ML estimates for possibly hypothetical materials (not calculations).

Crystal & Symmetry & Functional & Shear modulus [GPa] \\
\hline
trigonal Bi$_{2}$Hf$_{3}$S & P$\bar{3}$m1, trigonal & ML-DFT (r2SCAN) & 43.2 \\
triclinic Ir$_{3}$Mg$_{4}$Li$_{3}$Sr$_{2}$O$_{18}$ & P1, triclinic & ML-DFT (r2SCAN) & 47.5 \\
CaZnOSe & Pnma & ML-DFT (r2SCAN) & 31.0 \\
tetragonal SnMg & P4/mmm, tetragonal & ML-DFT-PBEsol & 11.2 \\
tetragonal Ru$_{2}$TaTb & P4/mmm, tetragonal & ML-DFT (r2SCAN) & 78 \\
orthorhombic P$_{2}$O$_{3}$F$_{3}$ & Amm2, orthorhombic & ML-r2SCAN+rVV10 & 8.1 \\
tetragonal ZrSr$_{4}$Te$_{6}$ & I4mm, tetragonal & ML-DFT (r2SCAN) & 17.7 \\
rhombohedral LaNaS$_{2}$ & R$\bar{3}$m, rhombohedral & ML-DFT (r2SCAN) & 24.6 \\
Mn23NbO48 & Cmmm & ML-r2SCAN+U & 120 \\
tetragonal SnHf$_{5}$As$_{2}$ & I4/mcm, tetragonal & ML-DFT (r2SCAN) & 72 \\
hexagonal Gd$_{10}$Si$_{8}$O$_{3}$ & P6/mmm, hexagonal & ML-DFT (r2SCAN) & 66 \\
rhombohedral Cu$_{4}$Sc$_{2}$As$_{5}$ & R3m, rhombohedral & ML-DFT (r2SCAN) & 31.3 \\